All values below are estimates from a machine-learned model of what the named method would give, not calculations or measurements. Some random noise has been added.

System: a vacancy whose nearest neighbours include one C in germanium (Ge) after capturing a single Mn interstitial; functional: ML-estimated HSE06; attachment energy (one extra neutral interstitial joining a neutral cluster, positive if bound): 4.6 eV.
For the Sn(100)/MoB$_{2}$(10-14) (rhombohedral MoB$_{2}$ type) stack with an amount of O equivalent to 0.90 ML between the layers (remark: not checked against measurements), the relaxed film-substrate work of separation expected from ML-estimated r2SCAN is about 0.9 J/m².
The ML-estimated r2SCAN relaxed separation energy per unit area for Ru(0001)/Zr-terminated ZrB$_{2}$(0001) (aluminium diboride type) with a sheet density of 1.0e15 C atoms per cm² between film and substrate (remark: not checked against measurements) is 5.04 J/m².
Next is an overlayer of Rh(001) on Si$_{3}$N$_{4}$(0001) (β-silicon nitride structure) with 1.0e15 Mn atoms per square centimetre at the buried interface (remark: not checked against measurements), where ML-estimated r2SCAN puts the work of separation (relaxed, with the impurity staying on whichever surface gives the lower energy) at 3.5 J/m².
